ML-r2SCAN meta-GGA predicts that CaIn4Pb5 (100) [Cmmm] has an adsorption energy of H by r2SCAN of 0.39 eV. ML-RPBE predicts that Tl17Te24 (101) [I-4] has an adsorption energy of N by RPBE of 1.70 eV. ML-RPBE predicts that SiIn3 (112) [I4/mmm] has an adsorption energy of CO by RPBE of -0.28 eV. ML-RPBE gives ScIn (101) [P4/mmm] an adsorption energy of H by RPBE of -0.53 eV. an ML model of the study of adsorption in HSE06 (starting from r2SCAN's structures) gives ordered Ba0.25Sr0.5Ca0.25 (210) [F-43m] an adsorption energy of HCOO by HSE06 of -3.65 eV. an ML model of the study of adsorption in HSE06+D4 (starting from r2SCAN's structures) gives Na3Cr4Si3Bi8Te15 (001) [Cm] an adsorption energy of H by HSE06+D4 of -0.09 eV. ML-RPBE gives Sr4P3 (100) [I-43d] an adsorption energy of OH by RPBE of -1.07 eV. an ML model of the study of adsorption in HSE06 (starting from r2SCAN's structures) gives the (110) surface of FeAl3 [Pm-3m] an adsorption energy of H by HSE06 of -0.42 eV.